Rough figures, taken from calculations and perturbed at random

approximate HSE gives S on O's site next to Y on Hf's site in monoclinic HfO2 [P21/c] (remark: S_O–Y_Hf(+7) may not be converged; S_O(+8) may not be converged; the host may rearrange around Y_Hf(+1); a level of S_O–Y_Hf may be missing) a binding energy (positive if they attract) (Fermi level at the host's own trapped hole's level) of 1.16 eV.